Mo8P5 on InGaP2(001) was studied in ML-DFT-r2SCAN, where its specific interface energy γi equals 1.0 J m⁻².

Within ML-DFT-r2SCAN, LaIr5/α-Ga2O3(0001) is found to have a specific interface energy γi of -0.7 J m⁻².

Zr2Rh on InGaAs2(110) was studied in ML-DFT-r2SCAN, where its specific interface energy γi equals -0.3 J m⁻².

Within ML-DFT-r2SCAN, MoNi4/CdS(000-1) is found to have a specific interface energy γi of 0.8 J m⁻².

RhGe/CdTe(001) was studied in ML-DFT-r2SCAN, where its specific interface energy γi equals 1.0 J m⁻².

Within ML-DFT-r2SCAN, Ru2B3/InP(110) is found to have a specific interface energy γi of 1.2 J m⁻².

PdSb/BAs(001) was studied in ML-DFT-r2SCAN, where its specific interface energy γi equals 0.7 J m⁻².

CoSn2/BeTe(001) was studied in ML-DFT-r2SCAN, where its specific interface energy γi equals 0.6 J m⁻².

WB/3C-SiC(110) was studied in ML-DFT-r2SCAN, where its specific interface energy γi equals 2.6 J m⁻².

V3Pd/AlP(001) was studied in ML-DFT-r2SCAN, where its specific interface energy γi equals 0.6 J m⁻².

Within ML-DFT-r2SCAN, NiGa on BP(110) is found to have a specific interface energy γi of 1.6 J m⁻².

AuCu3 on Ge(111) was studied in ML-DFT-r2SCAN, where its specific interface energy γi equals 0.7 J m⁻².